Cs2LiYBr6 (cesium lithium yttrium bromide) (space group P21/c); ML-HSE06; estimated bandgap: 5.51 eV
Ir2S3 (diiridium trisulfide) (space group Pbcn), hydrogen in an interstitial position; ML-r2SCAN with HSE06 band edges (remark: further charges may be stable); (+1/0) level relative to the valence band maximum: 1.40 eV
a-Sb0.47Se0.46As0.07; ML-r2SCAN with HSE06's shift (remark: a learned potential made the glass; this method failed a lab check); estimated optical band gap Eg from the Tauc plot: 0.84 eV
C2/m Ta2Te3(20-1) on Fmmm Rb2P3(111); ML-r2SCAN+rVV10 with HSE06 band edges (remark: this method failed a lab check); electron Schottky barrier: 1.29 eV
Ba2CaAu4Bi4 (space group Immm); ML-r²SCAN; formation enthalpy: -0.66 eV/atom
AlTaO4 (aluminum orthotantalate) (space group P2/c); ML-r2SCAN, quasi-harmonic to first order; average linear CTE at 300 K (r2SCAN): 4.7 10⁻⁶/K
K0.5Na0.5NbO3/PbTiO3 heterojunction, pseudomorphic on PrScO3(001); an ML model of a dielectric-dependent hybrid with spin–orbit coupling (remark: this method failed a lab check); CBO (PbTiO3 relative to K0.5Na0.5NbO3): 0.34 eV
amorphous aluminum boron oxynitride (B/(Al+B) = 0.41, N/(N+O) = 0.11); ML-r2SCAN+rVV10 (remark: a learned potential made the glass); gravimetric density: 2.70 g/cm³
TbV2As4 (space group Cmcm); ML-HSE06 (remark: 4f levels left out); estimated bandgap: 0.00 eV
amorphous Ge33Se67; ML-r2SCAN+D3 (remark: a learned potential made the glass); ΔE_form: -0.17 eV/atom
KBa4(AlO3)3 (space group Ama2); ML-r²SCAN; low-frequency dielectric constant: 15.3
PbBe4TiO7 (space group P63mc); ML-r²SCAN (remark: without LO-TO splitting); highest phonon wavenumber at q = 0 (without LO–TO splitting): 934 cm⁻¹